Surrogate-model predictions

- monoclinic ZrO2 [P21/c], Nb on Zr's site next to interstitial vanadium (V, which isn't a vacancy): surrogate DFT-HSE06 (remark: shallow levels aren't counted) ε(-1/-2) − Ev 5 eV
- HZO (HfZrO₄) [#7], Al-W pair (Al(Zr)–W(Hf)), ordered alloy phase: ML-estimated DFT-HSE06 (remark: shallow levels aren't counted) ε(-1/-2) − Ev 4.86 eV
- ferroelectric orthorhombic hafnium oxide, Cu-H pair (Cu(Hf)–Hᵢ): ML-predicted DFT-HSE06 (remark: shallow levels aren't counted) ε(+2/+1) − Ev 0.41 eV
- wurtzite aluminum nitride [#186], S-Y pair (S(N)–Y(Al)): surrogate DFT-HSE06 (remark: shallow levels aren't counted) acceptor ionization energy (0/-1) 5.6 eV